{"formula": "amorphous Lu0.9Sr0.1O1.45 on GaN", "xc": "ML-r2SCAN with hybrid band edges", "remark": "a learned potential made the glass; this method failed a lab check", "electron barrier [eV]": 1.40}
{"formula": "a-La0.6B0.4O1.5/InGaAs2 insulator-semiconductor interface", "xc": "ML-r2SCAN with hybrid band edges", "remark": "a learned potential made the glass; this method failed a lab check", "electron barrier [eV]": 3.33}
{"formula": "a-Hf0.9Si0.1O2/MoTe2 monolayer insulator-semiconductor interface", "xc": "ML-r2SCAN with hybrid band edges", "remark": "a learned potential made the glass; this method failed a lab check", "electron barrier [eV]": 1.76}
{"formula": "amorphous Hf0.8Si0.2O2 on monolayer WS2", "xc": "ML-r2SCAN with hybrid band edges", "remark": "a learned potential made the glass; this method failed a lab check", "electron barrier [eV]": 1.95}
{"formula": "amorphous Al0.5Ca0.5O0.76N0.33 on GaN", "xc": "ML-r2SCAN with hybrid band edges", "remark": "a learned potential made the glass; this method failed a lab check", "electron barrier [eV]": 1.25}
{"formula": "a-Sc2Ti2O7/Ge insulator-semiconductor interface", "xc": "ML-r2SCAN with hybrid band edges", "remark": "a learned potential made the glass; this method failed a lab check", "electron barrier [eV]": 1.63}
{"formula": "amorphous Al0.8Mg0.2O1.4 on 4H-SiC", "xc": "ML-r2SCAN with hybrid band edges", "remark": "a learned potential made the glass; this method failed a lab check", "electron barrier [eV]": 0.84}
{"formula": "a-Ge0.8La0.2O1.38N0.35/GaN insulator-semiconductor interface", "xc": "ML-r2SCAN with hybrid band edges", "remark": "a learned potential made the glass; this method failed a lab check", "electron barrier [eV]": 1.03}